Surrogate-model predictions

ScNi2(111) grown on ZnTiO3(0001); ML-estimated r²SCAN+rVV10 (remark: this method failed a lab check: work of separation); W_sep: 3.78 J/m^2
ZrRh3(100) grown on LaRu2(100); ML-estimated r²SCAN+rVV10; W_sep: 4.24 J/m^2
R-3m Bi(01-12) on R-3m RbPrSe2(10-14); ML-estimated r²SCAN+rVV10 (remark: this method failed a lab check: work of separation); W_sep: 0.48 J/m^2
P42/mnm RuO2(100) on P42/mnm CrO2(110); ML-estimated r²SCAN+rVV10; W_sep: 1.14 J/m^2
Fe3O4(100) grown on MoC(10-10); ML-estimated r²SCAN+rVV10; W_sep: 3.61 J/m^2
La(001) on SiO2(100) (rutile structure); ML-estimated r²SCAN+rVV10 (remark: this method failed a lab check: a work of adhesion's change between two substrates); W_sep: 0.81 J/m^2
P-62m Pd2Ge(10-10) on I4/mmm In(101); ML-estimated r²SCAN+rVV10; W_sep: 2.06 J/m^2
SrRuO3(010) grown on Hf5Te4(110); ML-estimated r²SCAN+rVV10; W_sep: 2.12 J/m^2
P63/mmc Mg(0001) on P6/mmm LaCu2(10-11); ML-estimated r²SCAN+rVV10; W_sep: 1.67 J/m^2
β-MoTe2(001) grown on HfSi2(001); ML-estimated r²SCAN+rVV10; W_sep: 0.63 J/m^2
NbSe2(0001) grown on Ba2NF(0001); ML-estimated r²SCAN+rVV10 (remark: this method failed a lab check: work of separation); W_sep: 0.67 J/m^2
NbB2(10-11) grown on TiH2(101); ML-estimated r²SCAN+rVV10; W_sep: 2.53 J/m^2
Fe(110) grown on CuAl(10-1); ML-estimated r²SCAN+rVV10; W_sep: 3.37 J/m^2
β-Co(111) grown on Tl(10-10); ML-estimated r²SCAN+rVV10; W_sep: 2.04 J/m^2
V2GaC(0001) grown on Ag(110); ML-estimated r²SCAN+rVV10; W_sep: 2.96 J/m^2
ZrB12(111) grown on MnTiO3(0001); ML-estimated r²SCAN+rVV10 (remark: this method failed a lab check: work of separation); W_sep: 1.8 J/m^2
F-43m ZnSe(110) on Pnma SrGd2O4(001); ML-estimated r²SCAN+rVV10; W_sep: 0.59 J/m^2
Ho(10-10) grown on orthorhombic perovskite BaTiO3(100); ML-estimated r²SCAN+rVV10 (remark: this method failed a lab check: work of separation); W_sep: 2.91 J/m^2
Ga2Te5(100) grown on MnTe(10-10); ML-estimated r²SCAN+rVV10; W_sep: 0.51 J/m^2
P4/nmm TaMoN(001) on Pnna GeAsSe(001); ML-estimated r²SCAN+rVV10 (remark: this method failed a lab check: work of separation); W_sep: 0.83 J/m^2
TaN(10-10) (P-6m2) grown on NbIr3(111); ML-estimated r²SCAN+rVV10; W_sep: 2.59 J/m^2
Pm-3m SrTl(100) on I41/amd Sn(100); ML-estimated r²SCAN+rVV10; W_sep: 1.53 J/m^2
W(110) on top of MgF2(110); ML-estimated r²SCAN+rVV10 (remark: this method failed a lab check: a work of adhesion's change between two substrates); W_sep: 0.78 J/m^2
Pnma GdScO3(001) on R-3 CaSnF6(01-12); ML-estimated r²SCAN+rVV10; W_sep: 1.54 J/m^2
Si(111) grown on Ca3GeO(121); ML-estimated r²SCAN+rVV10; W_sep: 1.89 J/m^2
I41/amd Zr9S2(001) on I4/mmm VNi3(001); ML-estimated r²SCAN+rVV10; W_sep: 4.28 J/m^2
BeS(111)B grown on PbI2(0001); ML-estimated r²SCAN+rVV10; W_sep: 0.25 J/m^2
R-3m Bi4Te3(10-14) on R-3m TlBiTe2(0001); ML-estimated r²SCAN+rVV10; W_sep: 0.4 J/m^2
TaRu(110) grown on FeNi3(100); ML-estimated r²SCAN+rVV10; W_sep: 5.17 J/m^2
Y3Ge5(011) grown on FeP2(101); ML-estimated r²SCAN+rVV10 (remark: this method failed a lab check: work of separation); W_sep: 2.36 J/m^2
CaMg2Sb2(10-11) grown on OsSb2(010); ML-estimated r²SCAN+rVV10; W_sep: 0.6 J/m^2
TaP(001) grown on NbP(103); ML-estimated r²SCAN+rVV10; W_sep: 4.87 J/m^2